Estimates, from a fitted model

Columns: ML-estimated band gap [eV]; ML-estimated Knoop hardness [GPa]; ML-estimated polycrystalline shear modulus [GPa]; ML-estimated coefficient of thermal conductivity [W/(m K)]; ML-estimated energy of formation [eV/atom]
K3ScAs2O8 (space group P-3) 5.25 3.08 31.3 2.21 -2.31
ISbSeO 1.71 1.17 12.0 1.12 -0.65
RbPrGeTe4 1.14 1.54 9.8 0.61 -0.96
Sr4LiTlSe3S3 2.13 2.10 23.4 0.83 -1.81
VSe24Br41 1.94 0.65 5.5 0.79 -0.29
Al2Fe0.04Ni0.96O4 (space group Fd-3m) 3.31 15.8 87 8.4 -2.86
Tl2BiScSe4 0.61 1.04 21.9 0.60 -0.84
Na2S0.7O0.3 2.55 1.28 20.4 4.08 -1.29
BaCrTeO6 1.82 6.2 39.8 3.37 -2.10
NaEr0.4In0.6Te2 1.59 1.22 13.5 0.64 -0.97
NiBi2O4 2.48 3.38 30.3 2.00 -1.27
Ga0.23Sb1.77Te0.3 0.43 1.42 21.4 1.10 -0.11
Cu2Zn0.71Cd0.29SnS4 1.44 2.93 27.8 3.09 -0.57
Sr0.2Pb0.8Se 0.69 0.80 26.0 0.95 -0.83
SnSe1.85S0.15 1.23 1.53 19.1 3.21 -0.43
Rb3N 1.06 0.59 3.31 1.26 0.08
LiGd0.05Lu0.95I4O12 4.37 3.02 20.9 1.07 -1.05
NaMn0.96Fe0.04PO4 4.75 3.97 43.6 2.31 -2.50
Cr1.94Ga0.06O3 3.27 23.4 120 11.7 -2.35
LiNb0.99Ta0.01O3 3.90 6.6 64 4.33 -2.79
Nd3Cr(ClS2)3 1.41 2.76 26.5 1.05 -1.92
Cs3Ir2O6 0.44 4.17 23.1 1.61 -1.31
Pr3W(FO2)3 3.65 6.0 53 1.64 -3.53
CoSn2(CN)6 4.00 2.23 15.2 2.80 0.28
TlBi0.97Sb0.03Te3 0.32 0.64 14.2 0.489 -0.20
BaSeN (space group C2/m) 1.34 2.01 16.4 1.52 -1.14
ErH2FO2 6.62 3.80 41.3 2.16 -2.66
K2PdBr6 1.60 0.79 6.7 0.78 -1.12
Eu3Co4S9 0.63 3.30 37.9 2.56 -1.23
CsVI2O2 1.52 1.79 6.7 0.85 -1.74
K3Ga3Si7S20 3.72 3.43 15.3 1.34 -1.04
Na0.94Ag0.06Sb3F10 4.46 1.64 11.5 0.84 -2.45